Properties predicted by machine learning for real and hypothetical materials:

BaRuO3 (space group C2/c, #15), one barium and one ruthenium atom with their lattice sites swapped, charge: 0
functional: ML-r2SCAN meta-GGA
defect formation energy E_form of a closely spaced antisite pair: 5.72 eV

AlMo3N5 (space group Pmc2_1, #26), one molybdenum and one aluminum atom with their lattice sites swapped, charge: 0
functional: ML-r2SCAN meta-GGA
defect formation energy E_form of a closely spaced antisite pair: 2.25 eV

C26H22Br2N2O2 (space group P-1), H and N on each other's sites, charge: 0
functional: ML-r2SCAN+rVV10
defect formation energy E_form of a closely spaced antisite pair: 1.37 eV

Hf2MoAl (space group P4/mmm, #123), one hafnium and one molybdenum atom with their lattice sites swapped, charge: 0
functional: ML-r2SCAN meta-GGA
defect formation energy E_form of a closely spaced antisite pair: 1.07 eV

LiReO3 (space group Pccn, #56), one lithium and one rhenium atom with their lattice sites swapped, charge: 0
functional: ML-r2SCAN meta-GGA
defect formation energy E_form of a closely spaced antisite pair: 2.65 eV

CaCdEu (space group P63mc), Cd and Eu on each other's sites, charge: 0
functional: ML-r2SCAN meta-GGA
defect formation energy E_form of a closely spaced antisite pair: 1.31 eV

IrGa2 (space group I4/mmm, #139), one iridium and one gallium atom with their lattice sites swapped, charge: 0
functional: ML-r2SCAN meta-GGA
defect formation energy E_form of a closely spaced antisite pair: 1.84 eV

AgGaSe2 (space group I-42d, #122), one gallium and one silver atom with their lattice sites swapped, charge: 0
functional: ML-r2SCAN+rVV10
defect formation energy E_form of a closely spaced antisite pair: 1.23 eV

BaSiV2O8 (space group P-3m1), Si and V on each other's sites, charge: 0
functional: ML-r2SCAN meta-GGA
defect formation energy E_form of a closely spaced antisite pair: 1.59 eV

ErCuW2O8 (space group R3m), W and O on each other's sites, charge: 0
functional: ML-r2SCAN meta-GGA
defect formation energy E_form of a closely spaced antisite pair: 10.06 eV

BaAg6Si2 (space group P4/mmm, #123), one silicon and one barium atom with their lattice sites swapped, charge: 0
functional: ML-r2SCAN meta-GGA
defect formation energy E_form of a closely spaced antisite pair: 3.97 eV

SrAu (space group Pnma, #62), one gold and one strontium atom with their lattice sites swapped, charge: 0
functional: ML-r2SCAN meta-GGA
defect formation energy E_form of a closely spaced antisite pair: 3.42 eV

TiNbPd6 (space group P4/mmm, #123), one titanium and one niobium atom with their lattice sites swapped, charge: 0
functional: ML-r2SCAN meta-GGA
defect formation energy E_form of a closely spaced antisite pair: -0.28 eV

C14H13N5OBe (space group P-1), N and O on each other's sites, charge: 0
functional: ML-r2SCAN+rVV10
defect formation energy E_form of a closely spaced antisite pair: 1.82 eV

Cu2AlO4 (space group P2/m), Al and Cu on each other's sites, charge: 0
functional: ML-r2SCAN meta-GGA
defect formation energy E_form of a closely spaced antisite pair: 0.72 eV

TaGe2 (space group Fddd, #70), one germanium and one tantalum atom with their lattice sites swapped, charge: 0
functional: ML-r2SCAN meta-GGA
defect formation energy E_form of a closely spaced antisite pair: 3.83 eV

CaAg2Sn2 (space group I4/mmm, #139), one tin and one silver atom with their lattice sites swapped, charge: 0
functional: ML-r2SCAN meta-GGA
defect formation energy E_form of a closely spaced antisite pair: 0.63 eV

perovskite LaNiO3 (space group R-3c, #167), one lanthanum and one nickel atom with their lattice sites swapped, charge: 0
functional: ML-r2SCAN+U
defect formation energy E_form of a closely spaced antisite pair: 5.45 eV

Y8TiCo4Rh14 (space group R-3m), Rh and Y on each other's sites, charge: 0
functional: ML-r2SCAN meta-GGA
defect formation energy E_form of a closely spaced antisite pair: 2.22 eV

PdAl2 (space group Fd-3m, #227), one aluminum and one palladium atom with their lattice sites swapped, charge: 0
functional: ML-r2SCAN meta-GGA
defect formation energy E_form of a closely spaced antisite pair: 1.83 eV

ordered Sn0.7Ge0.3 (space group P1, #1), one germanium and one tin atom with their lattice sites swapped, charge: 0
functional: ML-r2SCAN meta-GGA
defect formation energy E_form of a closely spaced antisite pair: -0.14 eV

Na3HfV2S6 (space group C2/m, #12), one hafnium and one sodium atom with their lattice sites swapped, charge: 0
functional: ML-r2SCAN meta-GGA
defect formation energy E_form of a closely spaced antisite pair: 1.32 eV

MgNi6Zn5 (space group Cmmm), Zn and Mg on each other's sites, charge: 0
functional: ML-r2SCAN meta-GGA
defect formation energy E_form of a closely spaced antisite pair: -0.07 eV

Na4Au2BiP (space group Amm2, #38), one gold and one sodium atom with their lattice sites swapped, charge: 0
functional: ML-r2SCAN+rVV10
defect formation energy E_form of a closely spaced antisite pair: 1.29 eV

NaCa2Zn2Ga9 (space group Immm), Na and Zn on each other's sites, charge: 0
functional: ML-r2SCAN meta-GGA
defect formation energy E_form of a closely spaced antisite pair: 0.66 eV

Cu2BeSiO4 (space group I-42m), Si and Cu on each other's sites, charge: 0
functional: ML-r2SCAN meta-GGA
defect formation energy E_form of a closely spaced antisite pair: 4.53 eV

WNi7 (space group P-6m2), Ni and W on each other's sites, charge: 0
functional: ML-r2SCAN meta-GGA
defect formation energy E_form of a closely spaced antisite pair: 0.08 eV

Ni3P2 (space group I4/mmm), P and Ni on each other's sites, charge: 0
functional: ML-r2SCAN+rVV10
defect formation energy E_form of a closely spaced antisite pair: 2.63 eV

ScHf5N4 (space group Cm, #8), one hafnium and one nitrogen atom with their lattice sites swapped, charge: 0
functional: ML-r2SCAN meta-GGA
defect formation energy E_form of a closely spaced antisite pair: 8.41 eV

AsGa (space group F-43m, #216), one gallium and one arsenic atom with their lattice sites swapped, charge: 0
functional: ML-r2SCAN meta-GGA
defect formation energy E_form of a closely spaced antisite pair: 2.23 eV

MoAu3 (space group P63/mmc), Mo and Au on each other's sites, charge: 0
functional: ML-r2SCAN meta-GGA
defect formation energy E_form of a closely spaced antisite pair: 1.61 eV

LiMg(CO3)(OH) (space group Pmn2_1, #31), one lithium and one magnesium atom with their lattice sites swapped, charge: 0
functional: ML-r2SCAN meta-GGA
defect formation energy E_form of a closely spaced antisite pair: 0.78 eV